Estimates for ideal, clean interfaces

At the ML-predicted r2SCAN+rVV10 level, a ZnAl2O4(100) (Fd-3m)/RbMnF3(100) (Pm-3m) stack shows a work of separation of 1.89 J/m^2.

At the ML-predicted r2SCAN+rVV10 level, an InTe(100) (Fm-3m)/ZrRu(100) (Pm-3m) stack shows a work of separation of 2.77 J/m^2.

According to ML-predicted r2SCAN+rVV10, a Fe(110) (Im-3m)/Pt(111) (Fm-3m) stack has a work of separation of 5.06 J/m^2.

At the ML-predicted r2SCAN+rVV10 level, Zn(0001) bonded to V2C(110) (remark: this method has passed no lab check, and failed one on pairs that react) shows a work of separation of 3.14 J/m^2.

At the ML-predicted r2SCAN+rVV10 level, P63/mmc Sm(0001) on I41md NbAs(101) shows a work of separation of 3.21 J/m^2.

At the ML-predicted r2SCAN+rVV10 level, an AuSn(10-10) (P63/mmc)/WC(10-10) (P-6m2) stack shows a work of separation of 1.67 J/m^2.

According to ML-predicted r2SCAN+rVV10, a Co2FeAl(100) (Fm-3m)/Co3O4(100) (Fd-3m) stack (remark: this method failed a lab check: work of separation) has a work of separation of 3.35 J/m^2.

According to ML-predicted r2SCAN+rVV10, Fm-3m Cu(111) on Fm-3m ScSe(100) has a work of separation of 1.53 J/m^2.

According to ML-predicted r2SCAN+rVV10, an YIr2(111) (Fd-3m)/MgAg(110) (Pm-3m) stack has a work of separation of 2.9 J/m^2.

At the ML-predicted r2SCAN+rVV10 level, a NbP(001) (I41md)/PdSi(111) (Pnma) stack shows a work of separation of 3.78 J/m^2.

According to ML-predicted r2SCAN+rVV10, a Nb(110) (Im-3m)/Nb3Ge(111) (Pm-3n) stack has a work of separation of 3.89 J/m^2.

According to ML-predicted r2SCAN+rVV10, a Cu2SnTe3(101) (Imm2)/Bi3Se4(0001) (R-3m) stack has a work of separation of 0.46 J/m^2.

According to ML-predicted r2SCAN+rVV10, a TaN(11-20) (P-62m)/BaMoO3(100) (Pm-3m) stack has a work of separation of 2.2 J/m^2.

At the ML-predicted r2SCAN+rVV10 level, a Mo5Ge3(110) (I4/mcm)/CdSnAs2(110) (I-42d) stack (remark: this method failed a lab check: work of separation) shows a work of separation of 2.42 J/m^2.

According to ML-predicted r2SCAN+rVV10, Pnnm RuAs2(101) on F-43m ScNiBi(100) has a work of separation of 2.48 J/m^2.

At the ML-predicted r2SCAN+rVV10 level, an Al(100) (Fm-3m)/In(001) (I4/mmm) stack shows a work of separation of 1.27 J/m^2.